Estimated by a model fitted to DFT

Im-3m W(110) on P-4m2 InGaP2(100) [zincblende (110)]
functional: estimated r2SCAN+rVV10
remark: this method failed a lab check: work of separation
ideal work of separation: 3.12 J/m2

orthorhombic V2C(010)/cubic Ni(111) interface
functional: estimated r2SCAN+rVV10
ideal work of separation: 4.6 J/m2

P63/mmc Cd(0001) on Fm-3m SnF3(100)
functional: estimated r2SCAN+rVV10
remark: this method failed a lab check: work of separation
ideal work of separation: 0.3 J/m2

interface between Zr(0001) and W5Si3(101) (W5Si3 structure)
functional: estimated r2SCAN+rVV10
remark: this method has passed no lab check, and failed one on pairs that react
ideal work of separation: 4.46 J/m2

cubic KCl(100)/tetragonal CuPN2(101) interface
functional: estimated r2SCAN+rVV10
ideal work of separation: 0.91 J/m2

tetragonal CdGeAs2(100)/tetragonal Ba2SnO4(001) interface
functional: estimated r2SCAN+rVV10
ideal work of separation: 0.83 J/m2

trigonal Ag2F(10-10)/TaN(11-20) [P-6m2] interface
functional: estimated r2SCAN+rVV10
ideal work of separation: 2.82 J/m2

tetragonal CoSn2(100)/monoclinic CoGe(001) interface
functional: estimated r2SCAN+rVV10
ideal work of separation: 2.36 J/m2

interface between CuPd(110) and C-terminated Ti3AlC(001) (antiperovskite structure)
functional: estimated r2SCAN+rVV10
remark: this method has passed no lab check, and failed one on pairs that react
ideal work of separation: 3.42 J/m2

hexagonal Zr2InN(0001)/cubic PbSe(111) interface
functional: estimated r2SCAN+rVV10
remark: this method failed a lab check: work of separation
ideal work of separation: 1.94 J/m2

tetragonal NbP(103)/cubic YNi2(100) interface
functional: estimated r2SCAN+rVV10
ideal work of separation: 3.28 J/m2

Fd-3m YNi2(111) on Cmcm Hf3AlN(001)
functional: estimated r2SCAN+rVV10
ideal work of separation: 3.01 J/m2

trigonal SrZn2P2(0001)/rhombohedral InSe(0001) interface
functional: estimated r2SCAN+rVV10
ideal work of separation: 0.48 J/m2

tetragonal In(110)/orthorhombic GeAsSe(001) interface
functional: estimated r2SCAN+rVV10
remark: this method failed a lab check: work of separation
ideal work of separation: 0.38 J/m2

cubic Ti2C(100)/cubic ZnTe(100) interface
functional: estimated r2SCAN+rVV10
remark: this method failed a lab check: work of separation
ideal work of separation: 1.56 J/m2

hexagonal WSe2(0001)/trigonal TiS2(0001) interface
functional: estimated r2SCAN+rVV10
ideal work of separation: 0.39 J/m2